Machine-learning estimates for possibly hypothetical materials (not simulated directly):

When the neutral point defect V_{O} in TiCu6La7O21 [R-3, rhombohedral] (μ_O at the O-rich limit) is calculated with ML-r²SCAN, the defect formation energy is 1.1 eV.